Machine-learning estimates, not calculations

compound, symmetry, system, method, remark, result
β-gallium sesquioxide, -, pair made of Y on the Ga site and Be at an interstitial site, ML-estimated HSE06, shallow levels aren't counted, (2+/0) charge transition level above the VBM 4.02 eV
zircon-type ZrSiO₄, -, pair made of Be on the Si site and La on the Zr site, surrogate HSE06, shallow levels aren't counted, (0/-) charge transition level above the VBM 1.09 eV
anatase TiO2, I41/amd, La on Ti's site next to N on O's site, surrogate HSE06, shallow levels aren't counted, (4+/+) charge transition level above the VBM 2.25 eV
c-boron nitride, -, pair made of Y on the B site and H at an interstitial site, surrogate HSE06, shallow levels aren't counted, (+/-) charge transition level above the VBM 4.26 eV
monoclinic zirconium(IV) oxide, -, pair made of B on the Zr site and Nb on the Zr site, surrogate HSE06, shallow levels aren't counted, (+/0) charge transition level above the VBM 0.84 eV
α-aluminum(III) oxide, -, pair made of Fe on the Al site and Fe on the Al site, estimated HSE06, shallow levels aren't counted, (-/2-) charge transition level above the VBM 4.77 eV
m-hafnium(IV) oxide, -, pair made of Cu on the Hf site and an O vacancy defect, surrogate HSE06, shallow levels aren't counted, (0/-) charge transition level above the VBM 2.49 eV
zircon-type hafnium(IV) silicate, -, pair made of B on the Si site and Be at an interstitial site, ML-estimated HSE06, shallow levels aren't counted, (-/3-) charge transition level above the VBM 7.24 eV
MgO, Fm-3m, Be on Mg's site next to Be on Mg's site, surrogate HSE06, shallow levels aren't counted, (-/2-) charge transition level above the VBM 6.07 eV
quartz (silicon(IV) oxide), No. 154, pair made of F on the O site and Na at an interstitial site, ML-estimated HSE06, shallow levels aren't counted, (2+/0) charge transition level above the VBM 3.79 eV
hexagonal lanthanum sesquioxide, -, pair made of B on the La site and Zr on the La site, surrogate HSE06, shallow levels aren't counted, (3+/2+) charge transition level above the VBM 0.49 eV
diamond cubic Si, Fd-3m, Ag on Si's site next to Te on Si's site, ML-estimated HSE06, shallow levels aren't counted, (0/-) charge transition level above the VBM 0.91 eV